Surrogate-model predictions

Compound & Symmetry & Case & Theory & Remark & Result \\
\hline
quartz (SiO2) & P3221 & empty Si lattice site adjacent to a single Fe interstitial & surrogate HSE06 & shallow levels aren't counted & ε(-3/-4) − E_V 7.35 eV \\
beta-SiC & - & carbon atom occupying a silicon site next to scandium substituting for silicon & surrogate HSE06 & shallow levels aren't counted & transition level above valence band (0/-1) 0.97 eV \\
sinoite (Si2N2O) & - & nearest-neighbour pair of an interstitial N atom and a single Se atom replacing O & estimated HSE06 & shallow levels aren't counted & energy of the -1/-3 transition above the valence band top 4.93 eV \\
diamond cubic Si & Fd-3m & Cu at an interstitial site and an extra F atom between lattice sites side by side & ML-predicted HSE06 & shallow levels aren't counted & ε(+2/0) referenced to the valence band edge 0.27 eV \\
quartz-type GeO2 & - & titanium substituting for germanium paired with interstitial lithium & surrogate HSE06 & shallow levels aren't counted & +1/-1 thermodynamic level (from VBM) 4.82 eV \\
tetragonal rutile SnO2 & - & substitutional sulfur on the oxygen sublattice next to antimony on the tin site & ML-HSE06 & shallow levels aren't counted & transition level above valence band (+5/+3) 0.57 eV \\
diamond (C) & - & one Ag atom in place of a host C atom paired with P at a site normally held by C at nearest-neighbour distance & ML-predicted HSE06 & shallow levels aren't counted & transition level above valence band (-1/-2) 3.75 eV \\
HfO2 & Pca21 & single Cd atom replacing Hf and a single Co interstitial side by side & surrogate HSE06 & shallow levels aren't counted & thermodynamic charge transition level (+3/+1) from the valence band 0.52 eV \\
wurtzite GaN & P63mc & one Se atom in place of a host N atom next to a single Ga vacancy & ML-predicted HSE06 & shallow levels aren't counted & -1/-2 level, VBM-referenced 1.99 eV \\
hexagonal La2O3 & P-3m1 & Re_La-C_i complex & surrogate HSE06 & shallow levels aren't counted & +7/+6 ionization level above the VBM 1.05 eV \\
monoclinic ZrO2 & - & nearest-neighbour pair of the C-on-O substitution and the Cu interstitial & ML-estimated HSE06 & shallow levels aren't counted & E(-1/-3) − E_VBM 5.14 eV \\
HfZrO4 & Pc & Ga on Hf's site next to La on Zr's site, an ordered alloy & estimated HSE06 & shallow levels aren't counted & transition level above valence band (+2/+1) 0.42 eV \\
rhombohedral LaAlO3 & - & complex of substitutional niobium on the aluminum sublattice and niobium in place of one lanthanum atom & ML-estimated HSE06 & shallow levels aren't counted & energy of the +1/0 transition above the valence band top 4.34 eV \\
hafnon, HfSiO4 & - & 1NN complex of Y on the Hf sublattice with the V_O defect & estimated HSE06 & shallow levels aren't counted & location of ε(-1/-3) above the valence band edge 6.72 eV \\
rock-salt MgO & - & Sr occupying one Mg site in the first coordination shell of a single Fe interstitial & surrogate HSE06 & shallow levels aren't counted & energy of the +1/0 transition above the valence band top 4.74 eV \\
molybdenite (MoS2) & P63/mmc & Ag on Mo's site next to As on Mo's site & estimated HSE06 & shallow levels aren't counted & 0/-1 thermodynamic level (from VBM) 0.36 eV \\